Estimated by a model fitted to DFT

zinc-blende GaAs (space group F-43m), nearest-neighbour pair of Hf occupying one Ga site and the N-on-As substitution | ML-estimated HSE06 (remark: shallow levels aren't counted) | charge transition level (0/-1) below the conduction band minimum 0.13 eV
h-BN, nearest-neighbor pair of a vacant B site and N substituting for B | estimated HSE06 (remark: shallow levels aren't counted) | E_C − ε(-1/-2) 1.39 eV
4H-SiC, nearest-neighbor pair of selenium replacing a carbon atom and fluorine replacing a carbon atom | surrogate HSE06 (remark: shallow levels aren't counted) | +1/0 level below the conduction band minimum 0.45 eV
zinc-blende InP, nearest-neighbour pair of a single Cd atom replacing In and a single Ni interstitial | surrogate HSE06 (remark: shallow levels aren't counted) | charge transition level (+1/0) below the conduction band minimum 0.74 eV
cuprite Cu2O, interstitial H atom directly beside Nb at a site normally held by Cu | surrogate HSE06 (remark: shallow levels aren't counted) | depth of the +2/+1 level below the CBM 1.98 eV
tetragonal SrTiO3, Fe on the Ti site next to a La atom occupying a Sr site | estimated HSE06 (remark: shallow levels aren't counted) | E_C − ε(+2/+1) 2.59 eV
α-Al2O3, complex of a single K atom replacing Al and C substituting for O at nearest-neighbour separation | ML-HSE06 (remark: shallow levels aren't counted) | energy of the +2/+1 transition below the conduction band bottom 5.54 eV